# Neural-network predictions for possibly hypothetical materials

ML-r2SCAN, quasi-harmonic to first order run on Co3ReCd2 (I-4m2) finished: αV/3 at 300 K (r2SCAN) = 13.4 10⁻⁶/K
ML-r2SCAN, quasi-harmonic to first order run on silver tin selenide (Ag2Sn2Se3) (P213, No. 198) finished: αV/3 at 300 K (r2SCAN) = 20.7 10⁻⁶/K
ML-r2SCAN, quasi-harmonic to first order run on PtZn3 intermetallic (I4/mmm, No. 139) finished: αV/3 at 300 K (r2SCAN) = 15.6 10⁻⁶/K
ML-r2SCAN meta-GGA run on manganese aluminum germanide (MnAl3Ge) (I4/mmm, No. 139) finished: orientation-averaged linear expansion coefficient α(300 K) = 15.4 10⁻⁶/K
ML-r2SCAN meta-GGA run on manganese boride (MnB4) (P63/mmc, No. 194) finished: orientation-averaged linear expansion coefficient α(300 K) = 5.1 10⁻⁶/K
ML-r2SCAN, quasi-harmonic to first order run on NiZn2 (Cmmm) finished: αV/3 at 300 K (r2SCAN) = 16.2 10⁻⁶/K
ML-r2SCAN+rVV10, quasi-harmonic to first order run on La4Al3InO12 (P-1) finished: αV/3 at 300 K (r2SCAN) = 7.9 10⁻⁶/K
ML-r2SCAN, quasi-harmonic to first order run on nickel bismuth nitride (Ni3BiN) (P-43n, No. 218) finished: αV/3 at 300 K (r2SCAN) = 13.5 10⁻⁶/K
ML-r2SCAN meta-GGA run on LaB2C2 (I4/mcm, No. 140) finished: orientation-averaged linear expansion coefficient α(300 K) = 6.0 10⁻⁶/K
ML-r2SCAN meta-GGA run on CeCoC (P21/c) finished: orientation-averaged linear expansion coefficient α(300 K) = 6.9 10⁻⁶/K
ML-r2SCAN, quasi-harmonic to first order run on calcium neodymium silicide (Ca2NdSi4) (Immm, No. 71) finished: αV/3 at 300 K (r2SCAN) = 13.1 10⁻⁶/K
ML-r2SCAN, quasi-harmonic to first order run on yttrium nickel arsenide (Y3Ni4As4) (Immm, No. 71) finished: αV/3 at 300 K (r2SCAN) = 13.2 10⁻⁶/K
ML-r2SCAN, quasi-harmonic to first order run on potassium yttrium hafnium oxide (KYHfO4) (Pmc21, No. 26) finished: αV/3 at 300 K (r2SCAN) = 9.2 10⁻⁶/K
ML-r2SCAN meta-GGA run on titanium vanadium boride (TiVB3) (Cmcm, No. 63) finished: orientation-averaged linear expansion coefficient α(300 K) = 5.2 10⁻⁶/K
ML-r2SCAN, quasi-harmonic to first order run on sodium ruthenium tantalum oxide (Na2RuTaO6) (P21/c, No. 14) finished: αV/3 at 300 K (r2SCAN) = 9.1 10⁻⁶/K
ML-r2SCAN meta-GGA run on C11H8O3 (P63/mmc, No. 194) finished: orientation-averaged linear expansion coefficient α(300 K) = 20.2 10⁻⁶/K
ML-r2SCAN, quasi-harmonic to first order run on ZnB2S4 (Imma, No. 74) finished: αV/3 at 300 K (r2SCAN) = 9.0 10⁻⁶/K
ML-r2SCAN meta-GGA run on Ca2MnAsO6 (P21/m, No. 11) finished: orientation-averaged linear expansion coefficient α(300 K) = 10.0 10⁻⁶/K
ML-r2SCAN meta-GGA run on L12 NiPd3 finished: orientation-averaged linear expansion coefficient α(300 K) = 13.3 10⁻⁶/K
ML-r2SCAN+U run on manganese tin oxide (MnSnO3) (C2/m, No. 12) finished: orientation-averaged linear expansion coefficient α(300 K) = 6.3 10⁻⁶/K
ML-r2SCAN meta-GGA run on Pt5B6 (Cmmm) finished: orientation-averaged linear expansion coefficient α(300 K) = 6.9 10⁻⁶/K
ML-r2SCAN, quasi-harmonic to first order run on CaZr3Sc2Zn3 intermetallic (Cmc21, No. 36) finished: αV/3 at 300 K (r2SCAN) = 10.8 10⁻⁶/K
ML-r2SCAN meta-GGA run on Y5GaGeAs (C2/m, No. 12) finished: orientation-averaged linear expansion coefficient α(300 K) = 11.0 10⁻⁶/K
ML-r2SCAN, quasi-harmonic to first order run on ZnSiP2 (I-42d, No. 122) finished: αV/3 at 300 K (r2SCAN) = 5.3 10⁻⁶/K